Estimates for ideal, clean interfaces

Crystal  Method  Remark  Work of separation W_sep [J m-2]
TaIr3(100) [Pm-3m] on a CuAu3(110) [Pm-3m] substrate  ML-estimated r2SCAN+rVV10  -  4.16
Ti3Al(10-10) [P63/mmc] on a ScS(100) [Fm-3m] substrate  ML-estimated r2SCAN+rVV10  -  2.08
Si3N4(10-10) [P63/m] on a RbErS2(0001) [R-3m] substrate  ML-estimated r2SCAN+rVV10  -  0.56
Rh(110) [Fm-3m] on a Ti3B4(001) [Immm] substrate  ML-estimated r2SCAN+rVV10  -  5.12
NbB(001) [Cmcm] on a ZnF2(100) [P42/mnm] substrate  ML-estimated r2SCAN+rVV10  this method failed a lab check: work of separation  1.84
Im-3m Cs(110) on Pbcn FeAl3Si2(110)  ML-estimated r2SCAN+rVV10  -  0.92
Ru(0001) deposited on NbO(110)  ML-estimated r2SCAN+rVV10  this method has passed no lab check, and failed one on pairs that react  3.71
YPt2(110) [Fd-3m] on a Mo2GaC(0001) [P63/mmc] substrate  ML-estimated r2SCAN+rVV10  -  4.14
Si3Ge(210) [P-4m2] [diamond structure (310)] on an AgLaOS(001) [P4/nmm] substrate  ML-estimated r2SCAN+rVV10  -  1.65
Pm-3m PrCd(111) on P63/mmc MoS2(0001)  ML-estimated r2SCAN+rVV10  this method failed a lab check: work of separation  1.38
CuAl2(110) [I4/mcm] on an AuSn(10-11) [P63/mmc] substrate  ML-estimated r2SCAN+rVV10  -  1.85
NiB(010) [Cmcm] on an AlP(110) [F-43m] substrate  ML-estimated r2SCAN+rVV10  this method failed a lab check: work of separation  1.47
Sc2C(10-10) [P-3m1] on a LaTaO4(001) [P21/c] substrate  ML-estimated r2SCAN+rVV10  this method failed a lab check: work of separation  2.44
Fm-3m LaMg3(110) on P63/mmc NbSe2(0001)  ML-estimated r2SCAN+rVV10  -  1.87
In(001) [I4/mmm] on a SiO2(001) [P41212] substrate  ML-estimated r2SCAN+rVV10  this method failed a lab check: work of separation  1.1
Ga4GeO8(001) [C2/m] on a PdF4(110) [Fdd2] substrate  ML-estimated r2SCAN+rVV10  -  0.93
Ir4Si5(10-1) [P21/m] on a MnTe(0001) [P63/mmc] substrate  ML-estimated r2SCAN+rVV10  this method failed a lab check: work of separation  1.23
YbIn(110) [Pm-3m] on a ZnAs2(100) [P21/c] substrate  ML-estimated r2SCAN+rVV10  this method failed a lab check: work of separation  1.34
NbPd3(001) [I4/mmm] on a Mo2B(001) [I4/mcm] substrate  ML-estimated r2SCAN+rVV10  -  5.93
Rh(111) deposited on NaCl(001)  ML-estimated r2SCAN+rVV10  this method failed a lab check: a work of adhesion's change between two substrates  0.51
YbIn(111) [Pm-3m] on a GeO2(101) [P42/mnm] substrate  ML-estimated r2SCAN+rVV10  this method failed a lab check: work of separation  2.1
Bi2In4S9(001) [P21/m] on a La2Hf2O7(110) [Fd-3m] substrate  ML-estimated r2SCAN+rVV10  -  0.89
NiGe(101) [Pnma] on a GaAs(111)A [F-43m] substrate  ML-estimated r2SCAN+rVV10  this method failed a lab check: work of separation  1.66
Fd-3m LaRu2(100) on P42/nmc ZrO2(100)  ML-estimated r2SCAN+rVV10  this method failed a lab check: work of separation  2.08
Al3Sc(111) deposited on Co-terminated CoSi(111)  ML-estimated r2SCAN+rVV10  this method has passed no lab check, and failed one on pairs that react  2.99
Ta3B2(110) [P4/mbm] on a V(100) [Im-3m] substrate  ML-estimated r2SCAN+rVV10  -  5.72
TiSb2(112) [I4/mcm] on a SiC2N4(111) [Pn-3m] substrate  ML-estimated r2SCAN+rVV10  this method failed a lab check: work of separation  1.15
TaN(100) [Fm-3m] on a XeF3(11-1) [P21/c] substrate  ML-estimated r2SCAN+rVV10  this method failed a lab check: work of separation  4.93
Zr3AlN(010) [Cmcm] on a Ni(111) [Fm-3m] substrate  ML-estimated r2SCAN+rVV10  -  4.41
RhSi(110) [P213] on an In(110) [I4/mmm] substrate  ML-estimated r2SCAN+rVV10  -  1.56
Sb(0001) [R-3m] on a MgSe(100) [Fm-3m] substrate  ML-estimated r2SCAN+rVV10  this method failed a lab check: work of separation  0.37
LaGa2(10-11) [P6/mmm] on a CuAlO2(10-10) [P63/mmc] substrate  ML-estimated r2SCAN+rVV10  this method failed a lab check: work of separation  1.22